Estimates for ideal, clean interfaces

formula  functional  remark  result
film of BaNbO3(110) (Pm-3m) on LiC(101) (Immm)  surrogate r2SCAN+rVV10  this method failed a lab check: work of separation  interface separation energy 1.29 J m⁻²
P3221 SiO2(10-11) on Fm-3m GeTe(110)  surrogate r2SCAN+rVV10  -  interface separation energy 1.25 J m⁻²
P42/mnm IrO2(110) on Pnnm NiSb2(010)  surrogate r2SCAN+rVV10  -  interface separation energy 1.85 J m⁻²
film of tin dioxide (100) (P42/mnm) on tricalcium tungstate (010) (P21/c)  surrogate r2SCAN+rVV10  -  interface separation energy 2.14 J m⁻²
film of scandium monogermanide (111) (Cmcm) on Nb3S4(11-20) (P63/m)  surrogate r2SCAN+rVV10  -  interface separation energy 1.36 J m⁻²
Pm-3m Ti3AlN(110) on Fd-3m ZnGa2O4(100)  surrogate r2SCAN+rVV10  this method failed a lab check: work of separation  interface separation energy 4.22 J m⁻²
film of aluminum diboride (10-11) (P6/mmm) on YGa2(10-11) (P6/mmm)  surrogate r2SCAN+rVV10  -  interface separation energy 1.83 J m⁻²
Pt3Sn(111)–tantalum monoboride (111) interface  surrogate r2SCAN+rVV10  this method has passed no lab check, and failed one on pairs that react  work of interfacial separation per unit area 3.9 J m⁻²
film of Pd5B2(100) (C2/c) on sodium(110) (Im-3m)  surrogate r2SCAN+rVV10  -  interface separation energy 1.82 J m⁻²
Pnma Co2Si(001) on Im-3m W(100)  surrogate r2SCAN+rVV10  -  interface separation energy 5.26 J m⁻²
film of tantalum phosphide (101) (I41md) on magnesium selenide (100) (Fm-3m)  surrogate r2SCAN+rVV10  this method failed a lab check: work of separation  interface separation energy 0.81 J m⁻²
Pnma MoGe2(100) on P-31c Ti3O(0001)  surrogate r2SCAN+rVV10  -  interface separation energy 4.05 J m⁻²
film of rubidium oxide (111) (Fm-3m) on Sr3P2O8(0001) (R-3m)  surrogate r2SCAN+rVV10  -  interface separation energy 0.61 J m⁻²
film of zinc diselenide (110) (Pa-3) on lithium peroxide (10-12) (P63/mmc)  surrogate r2SCAN+rVV10  -  interface separation energy 0.54 J m⁻²
film of molybdenum diphosphide (111) (Cmc21) on silver gallium telluride (101) (I-42d)  surrogate r2SCAN+rVV10  this method failed a lab check: work of separation  interface separation energy 0.89 J m⁻²
Cmcm BaPdS2(010) on I41/a BaMoO4(101)  surrogate r2SCAN+rVV10  -  interface separation energy 0.91 J m⁻²
film of LaZn(110) (Pm-3m) on hafnium trisulfide (001) (P21/m)  surrogate r2SCAN+rVV10  this method failed a lab check: work of separation  interface separation energy 2.04 J m⁻²
film of yttrium scandate (100) (Pnma) on gallium nitride (10-10) (P63mc)  surrogate r2SCAN+rVV10  -  interface separation energy 2.09 J m⁻²
film of niobium arsenide (103) (I41md) on InGaN2(010) (Pmc21) [wurtzite (10-10)]  surrogate r2SCAN+rVV10  this method failed a lab check: work of separation  interface separation energy 1.87 J m⁻²
P4/nmm Ta2Se(001) on P-3m1 ZrTe2(0001)  surrogate r2SCAN+rVV10  -  interface separation energy 0.41 J m⁻²
film of IrGe(101) (Pnma) on ZrRh3(100) (Pm-3m)  surrogate r2SCAN+rVV10  -  interface separation energy 3.95 J m⁻²
film of antimony telluride (0001) (R-3m) on Ba4As2O(110) (I4/mmm)  surrogate r2SCAN+rVV10  -  interface separation energy 0.43 J m⁻²
film of PtCoO2(0001) (R-3m) on copper(110) (Fm-3m)  surrogate r2SCAN+rVV10  -  interface separation energy 4.79 J m⁻²
Im-3m Na(100) on P4/nmm LaOF(101)  surrogate r2SCAN+rVV10  this method failed a lab check: work of separation  interface separation energy 0.39 J m⁻²
I41/amd ScVO4(101) on R3m MoS2(0001)  surrogate r2SCAN+rVV10  -  interface separation energy 0.43 J m⁻²
film of Ag3Sn(001) (Pmmn) on lithium tantalate (11-20) (R3c)  surrogate r2SCAN+rVV10  this method failed a lab check: work of separation  interface separation energy 0.59 J m⁻²
film of cobalt disilicide (110) (Fm-3m) on palladium(111) (Fm-3m)  surrogate r2SCAN+rVV10  -  interface separation energy 4.4 J m⁻²
film of Ir2Si(001) (Pnma) on strontium fluoride (111) (Fm-3m)  surrogate r2SCAN+rVV10  this method failed a lab check: work of separation  interface separation energy 0.48 J m⁻²
film of AuSn4(001) (Ccce) on TiP2S6(100) (Fdd2)  surrogate r2SCAN+rVV10  this method failed a lab check: work of separation  interface separation energy 0.28 J m⁻²
rhodium(001)–calcium zirconate (001) interface  surrogate r2SCAN+rVV10  this method failed a lab check: a work of adhesion's change between two substrates  work of interfacial separation per unit area 1.69 J m⁻²
film of zirconium monotelluride (11-20) (P-6m2) on iron rhodium (100) (Pm-3m)  surrogate r2SCAN+rVV10  -  interface separation energy 2.19 J m⁻²
film of CoPt(101) (P4/mmm) on Na2PtO2(011) (Immm)  surrogate r2SCAN+rVV10  this method failed a lab check: work of separation  interface separation energy 0.92 J m⁻²